Estimates, from a fitted model

Columns: ML-estimated melting temperature [K]; ML-estimated polycrystalline bulk modulus [gigapascals]; ML-estimated atomic volume [Å³/atom]
Cu4Sr (space group I4/mmm) is 1077 71 17.2
AgSb2Se6Sn is 827 33.5 26
I6Na2Pt is 666 15.3 36
BaSc2 is 1172 26.2 35
MgO6P2 is 1266 76 11.6
AgNi is 1286 135 13.9
CuI2 is 649 17.6 32
AsO4Ru is 1217 105 11.6
Br3Se (space group C2/m) is 355 9.5 32
H8O6Pb is 558 34.1 8.7
Cu12S13Zr4 is 1392 74 17.3
AgYF4 is 1163 87 13.9
Cl21K9NY5 is 899 21.0 28
Pt3Pb2Se2 is 1080 77 21
Au2Ge3 is 685 99 18.7
F5Sb is 374 14.2 15.1
Cl6PdRb4 is 745 15.7 31
Gd2Zr2Te7 is 1527 40.2 30
BaF3Tl is 952 34.3 21
Au3La is 1514 89 21
F2Te is 588 26.2 18.1
HfLi2 is 943 36.3 19.7
Ce0.03La0.97Cu1.25As2 is 1450 89 20
Mo3In7 is 1302 101 21